Estimates, from a fitted model

# ML-estimated elastic constant C44 [GPa]; ML-estimated Debye temperature [kelvins]
F: 1.66 160
Mg4InVRh4O14: 68 480
NbSnV (Im-3m): 78 340
TaTiV (Im-3m): 40.5 240
Hf0.765Cl0.4Br1.6: 11.8 150
Fe0.97Ru0.03: 120 460
ZrP12 (Fm-3m): 23.0 380
GdIn3Bi4O12: 54 320
V0.39Cr0.61: 73 520
HoFe2CO2: 48.5 380
C0.99Co0.01: 400 1900
V0.2Ta0.8: 65 250
Dy6Si4O17: 66 450
Zn2AuF7: 27.4 280
Ta2O: 120 370
MnSc2O4: 85 580